These calculated values have been blurred a little, so none is exact

approximate HSE06 gives a nearest-neighbor F_O–Fᵢ pair in monoclinic zirconium oxide (space group P2₁/c) (remark: F_O–F_i(+2) can rearrange into a lower defect; F_O–F_i can rearrange into a lower defect) a transition level ε(2+/+) measured from the VBM of 0.68 eV.
approximate HSE06 gives a nearest-neighbor Zn_Al–Hᵢ pair in α-aluminium oxide (space group R3̄c) a transition level ε(2+/+) measured from the VBM of 0.58 eV.